Surrogate-model predictions.

Th2Rh3Ge in Cmmm / ML-r2SCAN meta-GGA / formation energy: -0.9 eV/atom